These calculated values have been blurred a little, so none is exact.

Evaluating the binding energy (positive if they attract) (Ge_La(+1) + O_i(0) → Ge_La–O_i(+1)) for lanthanum-site germanium next to a native oxygen interstitial in A-La2O3 with approximate r2SCAN meta-GGA gives 0.60 eV.
The approximate HSE06 hybrid DFT migration barrier (in all three dimensions) for Au_i diffusion in ordered zinc-blende SiGe (1- charge state) is about 1.2 eV.
Approximate r2SCAN meta-GGA puts the partition energy (inside Si0.5Ge0.5 less inside Si) for zinc substituted for germanium or silicon at the interface of Si0.5Ge0.5 grown on Si(110) (at a coverage of 1.19 × 10¹⁴ atoms cm⁻²) (remark: the alloy is an ordered stand-in) at -0.47 eV.
The migration barrier (in all three dimensions) obtained with approximate r2SCAN meta-GGA for C_i diffusion in wurtzite AlN (2- charge state) (remark: In r2SCAN a form with the displaced host atom further from the guest, or the host further rearranged, lies up to 0.1 eV below the lowest compact form) is about 1.60 eV.
In the case of aluminum-site silicon next to a missing oxygen atom in alpha-Al2O3 (R-3c) (remark: Si_Al–v_O can rearrange into a lower defect), the lowest energy found relative to the nearest pair (charge +3, 3.86 Å apart) from approximate r2SCAN meta-GGA is about -0.13 eV.
Approximate HSE06 hybrid DFT puts the migration barrier (along [0 0 1]) for F migration by the interstitial mechanism in GaN (P63mc, wurtzite, charge -1) at about 2.29 eV.
Based on approximate r²SCAN+rVV10 with HSE06 band edges, the valence offset (film less substrate) for P63/mmc BN(0001) on P41212 SiO2(101) is estimated at 2.48 eV.
Approximate PBE0 | oxygen-site nitrogen next to a missing oxygen atom in hexagonal La2O3 (remark: N_O–v_O(+7) has rearranged away from the named sites; N_O–v_O(+7) may not be converged; the host may rearrange around N_O(+5); N_O(+5) may not be converged; a level of N_O–v_O may be missing) | binding energy (positive if they attract) (N_O(+5) + v_O(+2) → N_O–v_O(+7)) | -0.9 eV
[approximate HSE06 hybrid DFT] The metastable transition level below conduction band (+4/+3) for oxygen-site nitrogen next to a missing magnesium atom in rock-salt MgO (remark: N_O–v_Mg(+3) can rearrange into a lower defect; N_O–v_Mg can rearrange into a lower defect) is 6.8 eV.
Applied to a cubic PbSe(111)/orthorhombic SrH2(001) stack, approximate r²SCAN+rVV10 with HSE06 band edges gives the conduction offset (film less substrate) as about -2.2 eV.
In approximate r2SCAN meta-GGA, the transition level above valence band (+2/+1) associated with gallium-site boron next to a native nitrogen interstitial in hexagonal GaN is 0.7 eV.
Within approximate r²SCAN+rVV10 with HSE06 band edges, the electron barrier from the lower sheet into the upper for MoSeS/Bi2Te3 bilayer comes to 1.08 eV.
For a system consisting of PtSeTe/MoSe2 bilayer, the approximate r²SCAN+rVV10 with HSE06 band edges electron barrier from the lower sheet into the upper is -0.10 eV.
If approximate HSE06 hybrid DFT is used for C in place of As or P at the interface of In0.5Ga0.5As on InP(001) (1.43×10¹⁴ per cm²), the resulting energy relative to the main interface site (in place of As, in the first atomic layer of In0.5Ga0.5As) is about -0.1 eV.
Property: electron barrier from the lower sheet into the upper; system: LaOBr/BiI3 bilayer; approximate r²SCAN+rVV10 with HSE06 band edges value: about 2.42 eV.
